Approximate values: calculated results with some random noise added.

System: a defect pair of a nitrogen monovacancy and the hydrogen interstitial (V(N)–H(i)) in h-BN; functional: approximate r2SCAN; pair binding energy (V(N)[0] + H(i)[−] -> (V(N)–H(i))[−], positive if bound): about 2.3 eV.
Property: pair binding energy (N(O)[2+] + Si(Hf)[0] -> (N(O)–Si(Hf))[2+], positive if bound); system: a defect pair of a nitrogen substitutional on oxygen and a silicon substitutional on hafnium (N(O)–Si(Hf)) in monoclinic HfO2 (P21/c); approximate r2SCAN value: about 2.09 eV.
Property: pair binding energy (Al(Si)[0] + La(Hf)[0] -> (Al(Si)–La(Hf))[0], positive if bound); system: Al on Si's site next to La on Hf's site in HfSiO4 (I41/amd) (remark: Al_Si–La_Hf can rearrange into a lower defect); approximate PBE0 value: about -0.05 eV.
Applied to Sn on Zn's site next to a vacancy of Zn in wurtzite ZnO (P63mc), approximate PBE0 gives the pair binding energy (Sn(Zn)[2+] + V(Zn)[2−] -> (Sn(Zn)–V(Zn))[0], positive if bound) as about 2.17 eV.
The approximate PBE0 pair binding energy (Ga(Sn)[−] + H(i)[+] -> (Ga(Sn)–H(i))[0], positive if bound) for a defect pair of a gallium substitutional on tin and the hydrogen interstitial (Ga(Sn)–H(i)) in rutile O2Sn (P42/mnm) is about 0.5 eV.
For the pair binding energy (B(Si)[−] + H(i)[+] -> (B(Si)–H(i))[0], positive if bound) for a defect pair of a boron substitutional on silicon and the hydrogen interstitial (B(Si)–H(i)) in α-quartz O2Si (P3221), the approximate PBE0 value is 2.3 eV.
As for Sc on Al's site next to a vacancy of Al in wurtzite AlN (P63mc) (remark: Sc_Al–v_Al can rearrange into a lower defect; v_Al can rearrange into a lower defect), the pair binding energy (Sc(Al)[0] + V(Al)[−] -> (Sc(Al)–V(Al))[−], positive if bound) with approximate HSE06 comes out at 0.52 eV.
Going by approximate HSE06, the pair binding energy (La(Zr)[−] + V(O)[0] -> (La(Zr)–V(O))[−], positive if bound) for a defect pair of a lanthanum substitutional on zirconium and an oxygen monovacancy (La(Zr)–V(O)) in monoclinic ordered Hf0.5Zr0.5O2 (Pc, long-range-ordered alloy) should be about 0.20 eV.
For the pair binding energy (Ge(Y)[+] + Ge(Y)[+] -> (Ge(Y)–Ge(Y))[2+], positive if bound) for a defect pair of a germanium substitutional on yttrium and a germanium substitutional on yttrium (Ge(Y)–Ge(Y)) in C-type O3Y2, the approximate r2SCAN value is about 0.13 eV.
The approximate HSE06 data give the pair binding energy (E_F at the CBM, positive if bound) for a defect pair of a boron substitutional on gallium and a beryllium substitutional on gallium (B(Ga)–Be(Ga)) in ZB AsGa as 0.07 eV.
